The (10-10) surface of Ba3ZnRu2O9 (P63/mmc) (from the bulk band edges) was studied in ML-r2SCAN meta-GGA, where its VBM depth below vacuum equals 4.19 eV.

Immm LiC(011) on Fm-3m BaO(100) was studied in ML-r2SCAN+rVV10 (remark: this method failed a lab check), where its work of interfacial separation equals 0.66 J/m².

triclinic scandium silver molybdenum oxide (Sc₁₁AgMo₆O₂₄) (#1) was studied in ML-HSE06 hybrid DFT, where its predicted energy band gap equals 1.94 eV.

Within ML-r2SCAN meta-GGA, Sn in Ru at 700 K is found to have a Gibbs energy of GB segregation of -0.69 eV.

Within ML-r2SCAN+rVV10 with HSE06 band edges, the Mo(110)–Sr₂TiO₄(001) (K2NiF4 type) interface is found to have an n-SBH of -0.08 eV.

amorphous Zr78Y14Si8 oxide was studied in ML-r2SCAN+rVV10 (remark: a learned potential made the glass), where its mass density ρm equals 5.25 g cm⁻³.

The (10-14) surface plane of rhombohedral intermetallic Y₃Pd₈Zn (#160) was studied in ML-r2SCAN meta-GGA, where its workfunction equals 3.77 eV.

Within ML-HSE06 hybrid DFT, orthorhombic magnesium bismuth telluride (MgBi₂Te₄) (#74) is found to have a predicted energy band gap of 1.01 eV.